Estimates for ideal, clean interfaces

SrSnO₃(001) (orthorhombic perovskite structure)/Pt₃Sn(111) interface | ML-predicted r²SCAN+rVV10 (remark: this method failed a lab check: a work of adhesion's change between two substrates) | work of interfacial separation per unit area 1.43 J/m2
hexagonal Ni₃N(11-21) on a tetragonal YSi₂(001) substrate | ML-predicted r²SCAN+rVV10 | interface separation energy 3.52 J/m2
cubic Ti₃AlC(100) on a tetragonal In(101) substrate | ML-predicted r²SCAN+rVV10 | interface separation energy 2.21 J/m2
cubic V₃Sb(100) on a monoclinic BiVO₄(110) substrate | ML-predicted r²SCAN+rVV10 (remark: this method failed a lab check: work of separation) | interface separation energy 2.06 J/m2
P42/nmc HfO2(100) on I41/a ZrGeO4(112) | ML-predicted r²SCAN+rVV10 | interface separation energy 1.3 J/m2
orthorhombic CaAg(010) on a tetragonal Hf₂Si(001) substrate | ML-predicted r²SCAN+rVV10 | interface separation energy 1.93 J/m2
monoclinic Pt₆Si₅(001) on a trigonal Pr₂O₂Se(0001) substrate | ML-predicted r²SCAN+rVV10 (remark: this method failed a lab check: work of separation) | interface separation energy 1.55 J/m2
Pm-3m UO3(100) on Fd-3m Ge(110) | ML-predicted r²SCAN+rVV10 | interface separation energy 1.03 J/m2
Mo-ended SrMoO₃(001) (cubic perovskite structure)/NiAl(110) interface | ML-predicted r²SCAN+rVV10 (remark: this method has passed no lab check, and failed one on pairs that react) | work of interfacial separation per unit area 1.87 J/m2
cubic FeS₂(100) on an orthorhombic ZnGeN₂(010) substrate | ML-predicted r²SCAN+rVV10 | interface separation energy 2.25 J/m2
cubic BeTe(110) on a monoclinic Cu₂SiSe₃(010) substrate | ML-predicted r²SCAN+rVV10 | interface separation energy 1.18 J/m2
rhombohedral CsICl₂(12-32) on a tetragonal AgGaSe₂(110) substrate | ML-predicted r²SCAN+rVV10 | interface separation energy 0.25 J/m2
La₂O₃(0001) (A-type sesquioxide structure)/Re(0001) interface | ML-predicted r²SCAN+rVV10 (remark: this method failed a lab check: a work of adhesion's change between two substrates) | work of interfacial separation per unit area 1.41 J/m2
cubic NdPt₂(100) on a cubic CuAu₃(100) substrate | ML-predicted r²SCAN+rVV10 | interface separation energy 3.09 J/m2
Im-3m V(110) on P63/mmc Be(0001) | ML-predicted r²SCAN+rVV10 | interface separation energy 4.37 J/m2
hexagonal Nb₄AlC₃(0001) on a hexagonal NbSi₂(0001) substrate | ML-predicted r²SCAN+rVV10 | interface separation energy 4.68 J/m2
C(110) (diamond structure)/CuPd(110) interface | ML-predicted r²SCAN+rVV10 (remark: this method failed its lab check) | work of interfacial separation per unit area 3.57 J/m2
orthorhombic NiSi(001) on a hexagonal Pm(0001) substrate | ML-predicted r²SCAN+rVV10 | interface separation energy 3.41 J/m2
tetragonal In(101) on a cubic BaO(100) substrate | ML-predicted r²SCAN+rVV10 (remark: this method failed a lab check: work of separation) | interface separation energy 0.69 J/m2
cubic Cs(110) on a hexagonal GaN(11-20) substrate | ML-predicted r²SCAN+rVV10 (remark: this method failed a lab check: work of separation) | interface separation energy 0.76 J/m2
Y-ended YB₂(11−21) (aluminium diboride structure)/Pt(111) interface | ML-predicted r²SCAN+rVV10 (remark: this method has passed no lab check, and failed one on pairs that react) | work of interfacial separation per unit area 4.35 J/m2
tetragonal PbF₄(001) on a trigonal HfS₂(0001) substrate | ML-predicted r²SCAN+rVV10 | interface separation energy 0.22 J/m2
orthorhombic Ag₃Sn(001) on a cubic Sc₃InN(100) substrate | ML-predicted r²SCAN+rVV10 | interface separation energy 2.08 J/m2
cubic Rh(100) on a cubic HfMo₂(111) substrate | ML-predicted r²SCAN+rVV10 | interface separation energy 6.17 J/m2